Q: What does ML-DFT (r2SCAN) give for Sc₂MgIn₂ [Immm]?
A: The reflectance trough wavelength is 458 nm.

Q: What does ML-DFT (r2SCAN) give for In₂Al₂Cd [P4/mbm]?
A: The reflectance trough wavelength is 558 nm.

Task: estimate the ML-DFT (r2SCAN) result for TaY₅C₆ [C2/m].
Answer: reflectance trough wavelength 425 nm

Task: estimate the ML-DFT (r2SCAN) result for SrCuZn₂ [Pnc2].
Answer: reflectance trough wavelength 438 nm

Task: estimate the ML-DFT (r2SCAN) result for CuAl₇ [Fm-3m].
Answer: reflectance trough wavelength 653 nm

Task: estimate the ML-DFT (r2SCAN) result for TiNi₈Ge₇N₂₄ [P-31c].
Answer: reflectance trough wavelength 532 nm

Q: What does ML-DFT (r2SCAN) give for YRhPt₂ [Cmmm]?
A: The reflectance trough wavelength is 524 nm.

Task: estimate the ML-DFT (r2SCAN) result for Sr₅Zn₄Si [P4/mmm].
Answer: reflectance trough wavelength 623 nm

Q: What does ML-DFT (r2SCAN) give for TiNb₅C₆ [C2/m]?
A: The reflectance trough wavelength is 500 nm.

Q: What does ML-r²SCAN+rVV10 give for K₅Pb₂S₅ [R-3m]?
A: The reflectance trough wavelength is 576 nm.

Task: estimate the ML-DFT (r2SCAN) result for Nb2AlGaAs2C2 [R3m].
Answer: reflectance trough wavelength 538 nm

Task: estimate the ML-DFT (r2SCAN) result for SrIr4PbGe2Si2 [P4/mmm].
Answer: reflectance trough wavelength 507 nm

Task: estimate the ML-r²SCAN+rVV10 result for Sr₇TlZn₃Bi₆Sb₂ [P4/nmm].
Answer: reflectance trough wavelength 602 nm

Task: estimate the ML-r²SCAN+rVV10 result for Sc3BiTe [P21/m].
Answer: reflectance trough wavelength 509 nm

Task: estimate the ML-DFT (r2SCAN) result for Al3RuRh2 [P4/mmm].
Answer: reflectance trough wavelength 544 nm

Q: What does ML-r²SCAN+rVV10 give for La₅BiS₄ [I4/mmm]?
A: The reflectance trough wavelength is 603 nm.

Q: What does ML-DFT (r2SCAN) give for LaRhCuSn₂ [P4/nmm]?
A: The reflectance trough wavelength is 445 nm.

Q: What does ML-DFT (r2SCAN) give for RhAuIn₄ [P4/mmm]?
A: The reflectance trough wavelength is 521 nm.

Task: estimate the ML-DFT (r2SCAN) result for LiZn₈Cu₂Ag₆Pd₃ [P-3m1].
Answer: reflectance trough wavelength 418 nm

Q: What does ML-DFT (r2SCAN) give for Y₂Sc₃Pd₂ [C2/m]?
A: The reflectance trough wavelength is 419 nm.

Q: What does ML-DFT (r2SCAN) give for Ni₂BeSi₃ [P-4m2]?
A: The reflectance trough wavelength is 608 nm.

Task: estimate the ML-DFT (r2SCAN) result for Dy3AlC [Pm-3m].
Answer: reflectance trough wavelength 621 nm

Task: estimate the ML-r²SCAN+U result for Au₂PaO₆ [F-43m].
Answer: reflectance trough wavelength 589 nm

Task: estimate the ML-DFT (r2SCAN) result for Hf₄HgN₃ [P6₃/mmc].
Answer: reflectance trough wavelength 612 nm

Q: What does ML-DFT (r2SCAN) give for SrPtGa [P4mm]?
A: The reflectance trough wavelength is 439 nm.

Q: What does ML-DFT (r2SCAN) give for Zr₄Pd₂Mn₃ [C2/m]?
A: The reflectance trough wavelength is 420 nm.

Q: What does ML-DFT (r2SCAN) give for CrAgAl₂ [Pmma]?
A: The reflectance trough wavelength is 518 nm.

Q: What does ML-DFT (r2SCAN) give for Sc₃Cu₂IrSn₃ [P-62m]?
A: The reflectance trough wavelength is 455 nm.

Q: What does ML-DFT (r2SCAN) give for CoInLi [F-43m]?
A: The reflectance trough wavelength is 464 nm.

Q: What does ML-DFT (r2SCAN) give for Ti₆Ge₂C [Fm-3m]?
A: The reflectance trough wavelength is 517 nm.

Task: estimate the ML-DFT (r2SCAN) result for Sm₂HfMgP₄ [P2/m].
Answer: reflectance trough wavelength 454 nm

Task: estimate the ML-DFT (r2SCAN) result for Ag₅TePt₂Se₉ [P-4m2].
Answer: reflectance trough wavelength 491 nm